| Compound | Space group | Case | Functional | Remark | Result |
|---|---|---|---|---|---|
| Ca₄As₂O₉ | P2₁/c | neutral As vacancy, under arsenic-rich conditions | ML-r2SCAN | - | E_f 8.5 eV |
| CaCuAs₂O₇ | P2₁/c | - | ML-r2SCAN | - | hole effective mass mp* 17 m_0 |
| RbAgUS₃ | Cmcm | - | ML-r2SCAN+rVV10 | - | hole effective mass mp* 5 m_0 |
| amorphous Si64Al27Ta9 oxide | - | - | ML-r2SCAN | a learned potential made the glass | estimated Eg including tail states 4.1 eV |
| amorphous Zr55Al18In15Ga12 oxide | - | - | ML-r2SCAN | a learned potential made the glass | total dielectric constant (electronic + ionic) 18 |
| CaBeSn₂As₄ | I-4 | Ag in an interstitial position | an ML model of the study of a defect (r2SCAN+rVV10, against HSE06's band edges) | further charges may be stable | defect formation enthalpy at mid-gap EF under the growth conditions most favourable to the defect 0.9 eV |
| Y3Sr on amorphous Al2O3 | - | - | ML-r2SCAN | a learned potential made the glass; this method failed a lab check | effective workfunction Φ_eff 3.3 eV |
| Co(0001) on a TiO₂(110) (brookite type) substrate | - | - | ML-r2SCAN+rVV10 with HSE06 band edges | - | electron Schottky barrier 0.4 eV |